According to ML-DFT (r2SCAN), Zr3Au on top of aluminum phosphide (001) has an interface energy of -0.05 J/m².